Machine-learning estimates (not calculations)

Crystal, Space group, Case, Functional, Depth of the deepest CTL from the closest band edge [eV]
Cu2Co2TeS3, No. 5, H_i, "ML-r2SCAN, against HSE06's band edges", 0.448
BeTe, F-43m, Sn on Te's site, "ML-r2SCAN, against HSE06's band edges", 1.29
ZnGeO3 (zinc metagermanate), No. 161, Cu_i, "ML-r2SCAN, against HSE06's band edges", 1.21
Al2CS, No. 164, Ag_C, "ML-r2SCAN+rVV10, against HSE06's band edges", 0.81
Bi3(Te2O5)(TeO3)3F, P21, Bi on Te's site, "ML-r2SCAN, against HSE06's band edges", 1.19
Mg2V2O7 (magnesium pyrovanadate), No. 15, In_Mg, "ML-r2SCAN, against HSE06's band edges", 1.11
MgCd3S4, No. 215, Li_Mg, "ML-r2SCAN+rVV10, against HSE06's band edges", 0.51
LaGaO3 (lanthanum gallate), No. 62, Ta_Ga, "ML-r2SCAN, against HSE06's band edges", 1.21
BeAt2O6, No. 4, B_i, "ML-r2SCAN, against HSE06's band edges", 1.62
Zn4Te3Se, No. 215, C_i, "ML-r2SCAN+rVV10, against HSE06's band edges", 0.75
K6HgS4, P63mc, N on S's site, "ML-r2SCAN+rVV10, against HSE06's band edges", 0.99
TiGeO4, No. 65, Ga_Ti, "ML-r2SCAN, against HSE06's band edges", 0.439
Al4GeO7, No. 31, H_i, "ML-r2SCAN, against HSE06's band edges", 1.88
C4H4O5N, P-1, O vacancy, "ML-r2SCAN, against HSE06's band edges", 1.62
Si (silicon), No. 227, S_Si, "ML-r2SCAN, against HSE06's band edges", 0.394
MgP2, No. 33, Si_P, "ML-r2SCAN, against HSE06's band edges", 0.91
Th2Se5, Pbcn, Mo on Th's site, "ML-r2SCAN, against HSE06's band edges", 0.395
Zn4Ta2O9, No. 165, In_Zn, "ML-r2SCAN, against HSE06's band edges", 0.60
In4GeS4, No. 205, Ga_Ge, "ML-r2SCAN, against HSE06's band edges", 0.62
InP (indium phosphide), No. 186, H_i, "ML-r2SCAN+rVV10, against HSE06's band edges", 0.363
Ti3SiS8, No. 2, Ga_i, "ML-r2SCAN, against HSE06's band edges", 0.329
PbAs2O4, P21/c, Pd on As's site, "ML-r2SCAN+rVV10, against HSE06's band edges", 1.65
Bi3NbO7, No. 20, Cu_i, "ML-r2SCAN, against HSE06's band edges", 1.11
HgBe7Te8, No. 5, Cl_i, "ML-r2SCAN+rVV10, against HSE06's band edges", 0.74